1. K0.5Na0.5SbO3/La0.5Bi0.5ScO3 on SrTiO3(001): an ML model of a dielectric-dependent hybrid with spin–orbit coupling (remark: this method failed a lab check) CBO (second layer − the first layer) 2.99 eV
2. CeTi$_7$N$_8$ (Fm$\bar{3}$m), neutral cerium vacancy (VCe), Ce-rich: ML-r2SCAN ΔE$_f$ 1.65 eV